Neural-network predictions for real and hypothetical materials.

Within ML-r2SCAN, Zn5SeS4(120) (I-4, tetragonal) is found to have an ionization potential of 6.23 eV. CsCuHfSe3(010) (Cmcm, orthorhombic) was studied in ML-r2SCAN, where its ionization potential equals 1.48 eV.